Output of a DFT surrogate for real and hypothetical materials (not simulated directly)

Formula  Space group  Method  Resistivity times mean free path along best axis [×10⁻¹⁶ Ω m²]
intermetallic CaBaPt2Al  I-4m2, No. 119  ML-r2SCAN  17.0